Estimates for ideal, clean interfaces

Q: What does surrogate r2SCAN+rVV10 give for a film of cubic ZrMo$_2$(111) on orthorhombic iridium monosilicide (010)?
A: The separation work is 4.85 J m-2.

Task: estimate the surrogate r2SCAN+rVV10 result for Fm-3m Al(111) on P3121 GeO2(10-10) (remark: this method failed a lab check: work of separation).
Answer: separation work 2.57 J m-2

Q: What does surrogate r2SCAN+rVV10 give for P-6m2 MoP(0001) on R-3m BaGeF6(01-12) (remark: this method failed a lab check: work of separation)?
A: The separation work is 1.03 J m-2.

Task: estimate the surrogate r2SCAN+rVV10 result for a film of hexagonal titanium diboride (0001) on monoclinic Pt$_6$Si$_5$(001).
Answer: separation work 5 J m-2

Task: estimate the surrogate r2SCAN+rVV10 result for the strontium(111)/niobium carbide (001) (rock salt structure) interface (remark: this method has passed no lab check, and failed one on pairs that react).
Answer: ideal work of separation (W$_{sep}$) 1.44 J m-2

Q: What does surrogate r2SCAN+rVV10 give for a film of hexagonal hafnium(10$\bar{1}$1) on cubic niobium carbide (100)?
A: The separation work is 3.76 J m-2.

Task: estimate the surrogate r2SCAN+rVV10 result for a film of tantalum nitride (10$\bar{1}$1) (P$\bar{6}$m2) on tetragonal silver indium sulfide (110) (remark: this method failed a lab check: work of separation).
Answer: separation work 2.97 J m-2

Task: estimate the surrogate r2SCAN+rVV10 result for a film of rhombohedral sodium lutetium sulfide (0001) on monoclinic niobium pentoxide (001).
Answer: separation work 0.37 J m-2

Q: What does surrogate r2SCAN+rVV10 give for a film of hexagonal titanium(10$\bar{1}$1) on hexagonal cadmium selenide (10$\bar{1}$0) (remark: this method failed a lab check: work of separation)?
A: The separation work is 2.13 J m-2.

Q: What does surrogate r2SCAN+rVV10 give for a film of B1 neodymium monotelluride (100) on hexagonal tantalum disulfide (0001)?
A: The separation work is 1.37 J m-2.

Task: estimate the surrogate r2SCAN+rVV10 result for a film of orthorhombic cadmium diphosphide (100) on monoclinic Mg$_3$P$_2$O$_8$(011).
Answer: separation work 0.42 J m-2

Task: estimate the surrogate r2SCAN+rVV10 result for a film of tetragonal molybdenum dioxide (100) on face-centered cubic gold(110).
Answer: separation work 0.71 J m-2

Q: What does surrogate r2SCAN+rVV10 give for the tin(100)/silica(001) (α-cristobalite structure) interface (remark: this method failed a lab check: a work of adhesion's change between two substrates)?
A: The ideal work of separation (W$_{sep}$) is 1.15 J m-2.

Task: estimate the surrogate r2SCAN+rVV10 result for a film of olivine-type beryllium aluminate (010) on cubic calcium telluride (100).
Answer: separation work 1.02 J m-2

Q: What does surrogate r2SCAN+rVV10 give for a film of monoclinic SrBi$_2$O$_4$(100) on tetragonal bismuth oxytelluride (103)?
A: The separation work is 0.37 J m-2.

Q: What does surrogate r2SCAN+rVV10 give for Fm-3m Au(111) on Fd-3m LuIr2(100)?
A: The separation work is 2.96 J m-2.